ML-r2SCAN with HSE06's shift gives amorphous P37C51N12 at 3.109 g/cm³ (remark: a learned potential made the glass; this method failed a lab check) a n(633 nm) of 2.8.